Formula & Symmetry & Case & Method & Remark & Result \\
\hline
Sc4CN3 & R-3m & - & ML-r²SCAN & - & shear modulus 140 GPa \\
Ba$_{0.5}$Pb$_{0.5}$TiO$_{3}$–SrTiO$_{3}$ heterointerface (substrate: KNbO$_{3}$(001)) & - & - & an ML model of a dielectric-dependent hybrid + spin-orbit coupling & this method failed a lab check & electron barrier from the first layer into the second 0.20 eV \\
Mg2Zn3Se5 & I-4m2 & interstitial Se, in the growth that favours it most & ML-r2SCAN+rVV10 with HSE06 band edges & further charges may be stable & formation energy with Fermi level in mid gap 1.74 eV \\
BaSc$_{2}$Se$_{4}$ & Fd-3m, No. 227 & - & ML-r²SCAN & - & static dielectric constant 15.6 \\